Estimated by a model fitted to DFT

| Compound | Functional | Remark | Result |
|---|---|---|---|
| P42/mnm MgH2(110) deposited on I-42m Ag2BaGeS4(001) | estimated r²SCAN+rVV10 | - | work of interfacial separation 0.7 J/m2 |
| Fm-3m SnF3(111) on C2/m BaBiO3(001) | estimated r²SCAN+rVV10 | - | work of interfacial separation 1.4 J/m2 |
| P63/mmc CuS(0001) deposited on P63mc ZnS(0001)A | estimated r²SCAN+rVV10 | this method failed a lab check: work of separation | work of interfacial separation 0.5 J/m2 |
| P63/mmc MoSe2(0001) deposited on P-3m1 Ag2BaS2(0001) | estimated r²SCAN+rVV10 | - | work of interfacial separation 0.5 J/m2 |
| I222 Ag2BaSnS4(010) deposited on P21/c GeS2(001) | estimated r²SCAN+rVV10 | - | work of interfacial separation 0.2 J/m2 |
| I4/mcm Zr2Ni(110) on Fm-3m CaTe(100) | estimated r²SCAN+rVV10 | this method failed a lab check: work of separation | work of interfacial separation 1.4 J/m2 |
| P4/mmm CuAu(101) deposited on Pbcn BiVO4(010) | estimated r²SCAN+rVV10 | this method failed a lab check: work of separation | work of interfacial separation 0.8 J/m2 |
| Fm-3m SrCl2(110) deposited on I23 Bi12SiO20(110) | estimated r²SCAN+rVV10 | - | work of interfacial separation 0.8 J/m2 |
| Im-3m W(110) deposited on Pm-3m MgAu(111) | estimated r²SCAN+rVV10 | - | work of interfacial separation 3.1 J/m2 |
| Ca(001) on O-ended PdCoO2(0001) (delafossite structure) | estimated r²SCAN+rVV10 | this method has passed no lab check, and failed one on pairs that react | work of separation (WoS) 4.9 J/m2 |
| Pm-3m MgPd(110) deposited on I41/amd Mo2N(101) | estimated r²SCAN+rVV10 | - | work of interfacial separation 3.3 J/m2 |
| P6/mmm YbSi2(11-20) deposited on P6/mmm YSi2(11-20) | estimated r²SCAN+rVV10 | - | work of interfacial separation 1.4 J/m2 |
| Im-3m Ta(100) deposited on Fm-3m Rb2S(110) | estimated r²SCAN+rVV10 | this method failed a lab check: work of separation | work of interfacial separation 0.9 J/m2 |
| Pm-3m BaMoO3(100) on Fm-3m Pt(110) | estimated r²SCAN+rVV10 | - | work of interfacial separation 2.6 J/m2 |
| Fm-3m Ar(100) on Pnna GeAsSe(001) | estimated r²SCAN+rVV10 | - | work of interfacial separation 0.1 J/m2 |
| P-3m1 La2O2S(0001) deposited on Pm-3m BaZrO3(100) | estimated r²SCAN+rVV10 | - | work of interfacial separation 1.3 J/m2 |
| P6/mmm VB2(10-12) deposited on I-42d MgSiAs2(001) | estimated r²SCAN+rVV10 | this method failed a lab check: work of separation | work of interfacial separation 2.9 J/m2 |
| P6/mmm SrAg5(10-10) on Pm-3m ZrRu(110) | estimated r²SCAN+rVV10 | - | work of interfacial separation 2.4 J/m2 |
| I4/mmm VNi3(101) deposited on I41/amd Mo2N(101) | estimated r²SCAN+rVV10 | - | work of interfacial separation 6 J/m2 |
| Cu3Au(111)/MoN(0001) (δ-MoN type) interface | estimated r²SCAN+rVV10 | this method has passed no lab check, and failed one on pairs that react | work of separation (WoS) 2.3 J/m2 |
| Im-3m Fe(110) deposited on Pnma Ca2Ge(100) | estimated r²SCAN+rVV10 | this method failed a lab check: work of separation | work of interfacial separation 1.2 J/m2 |
| Al(111) on ZrSiO4(101) (zircon structure) | estimated r²SCAN+rVV10 | this method failed a lab check: a work of adhesion's change between two substrates | work of separation (WoS) 1.2 J/m2 |
| P4/mbm V3B2(100) on Fm-3m K2Te(110) | estimated r²SCAN+rVV10 | this method failed a lab check: work of separation | work of interfacial separation 1 J/m2 |
| P63/mmc Mo2GaC(10-12) deposited on I41md NbP(103) | estimated r²SCAN+rVV10 | - | work of interfacial separation 2.6 J/m2 |